NbCr$_8$GaB (space group I4$_1$md) was studied in ML-r2SCAN meta-GGA, where its resistivity ρ at 300 K equals 80 μΩ-cm. Within ML-r2SCAN meta-GGA, TbCr$_2$Si$_2$ (space group I4/mmm) is found to have a resistivity ρ at 300 K of 33.7 μΩ-cm.